These notes report only estimates from a machine-learned model of what the named methods would give, not calculations or measurements. Some random noise has been added.

Property: pair binding energy (neutral defects, energy cost of separating the pair); system: the Cr$_\text{i}$–S$_\text{i}$ complex in anatase TiO$_2$ (I4$_1$/amd, no. 141); ML-HSE06 value: 2.4 eV.
The ML-HSE06 data give the pairing energy (positive = bound) for neutral defects for Nb on Ge's site next to Ta on Ge's site in zinc-blende SiGe (F-43m, an ordered alloy) as 0.81 eV.
The table lists the ML-HSE06 binding energy (positive if they attract) (between neutral defects) for a defect pair of a vanadium dopant on a germanium site and a tantalum interstitial in zinc-blende Si₀.₅Ge₀.₅ (ordered alloy) as 2.10 eV.
The binding energy of the complex (neutral pair from neutral constituents, > 0 is attractive) that ML-HSE06 assigns to F on As's site next to interstitial Al in cubic BAs (F-43m) is 4.06 eV.
Within the ML-r²SCAN approximation, the segregation energy (minimum dopant energy over interface sites minus its energy within the semiconductor) for interstitial Pd at the interface that Ge(100) forms with Os (remark: an idealized interface) takes the value -1.9 eV.
